1. Ru(0001) bonded to SnO$_2$(100): ML-r2SCAN+rVV10 with HSE06 band edges electron injection barrier 0.06 eV
2. La(111) bonded to SrF$_2$(110): ML-r2SCAN+rVV10 with HSE06 band edges electron injection barrier 1.91 eV
3. Bi(0001) bonded to ScPO$_4$(100): ML-r2SCAN+rVV10 with HSE06 band edges electron injection barrier 1.91 eV
4. Pt(001) bonded to YAlO$_3$(010): ML-r2SCAN+rVV10 with HSE06 band edges electron injection barrier 4.59 eV
5. TiAl(101) on LiTaO3(10−10) (lithium niobate structure): ML-r2SCAN+rVV10 with HSE06 band edges electron injection barrier 0.77 eV
6. W(110) on Li2O(111) (antifluorite structure): ML-r2SCAN+rVV10 with HSE06 band edges electron injection barrier 5.04 eV
7. AgMg(110) bonded to ZrO2-terminated BaZrO$_3$(001): ML-r2SCAN+rVV10 with HSE06 band edges electron injection barrier 0.91 eV
8. Li(110) on CaTiO3(100) (orthorhombic perovskite structure): ML-r2SCAN+rVV10 with HSE06 band edges electron injection barrier -0.06 eV
9. Ti(0001) on BP(110) (zinc blende structure): ML-r2SCAN+rVV10 with HSE06 band edges electron injection barrier 1.24 eV
10. Pd(001) bonded to BiOCl(001): ML-r2SCAN+rVV10 with HSE06 band edges electron injection barrier 0.13 eV
11. Au(001) bonded to CaTiO$_3$(001): ML-r2SCAN+rVV10 with HSE06 band edges electron injection barrier 0.78 eV
12. K(110) bonded to BaO-terminated BaZrO$_3$(001): ML-r2SCAN+rVV10 with HSE06 band edges electron injection barrier 0.77 eV
13. CoAl(110) bonded to KBr(001): ML-r2SCAN+rVV10 with HSE06 band edges electron injection barrier 2.65 eV
14. TiN(001) bonded to baddeleyite-structured HfO$_2$($\bar{1}$11): ML-r2SCAN+rVV10 with HSE06 band edges electron injection barrier 1.28 eV
15. Sn(100) bonded to LiCl(001): ML-r2SCAN+rVV10 with HSE06 band edges electron injection barrier 4.02 eV
16. Pd(001) bonded to NaTaO$_3$(010): ML-r2SCAN+rVV10 with HSE06 band edges electron injection barrier 0.94 eV
17. Pd(111) bonded to Hf-terminated SrHfO$_3$(010): ML-r2SCAN+rVV10 with HSE06 band edges electron injection barrier 3.21 eV
18. Co(0001) bonded to MgCO$_3$(10$\bar{1}$4): ML-r2SCAN+rVV10 with HSE06 band edges electron injection barrier 2.74 eV
19. Rh(111) on BP(110) (zinc blende structure): ML-r2SCAN+rVV10 with HSE06 band edges electron injection barrier 1.48 eV
20. Al(111) bonded to ZnTiO$_3$(0001): ML-r2SCAN+rVV10 with HSE06 band edges electron injection barrier 0.95 eV
21. Os(0001) on TiO2(100) (rutile structure): ML-r2SCAN+rVV10 with HSE06 band edges electron injection barrier 0.60 eV
22. Ti(0001) bonded to NaF(001): ML-r2SCAN+rVV10 with HSE06 band edges electron injection barrier 1.82 eV
23. Cd(0001) bonded to Sr-terminated SrHfO$_3$(010): ML-r2SCAN+rVV10 with HSE06 band edges electron injection barrier 2.66 eV
24. Ni(111) bonded to CeO$_2$(111): ML-r2SCAN+rVV10 with HSE06 band edges electron injection barrier 0.81 eV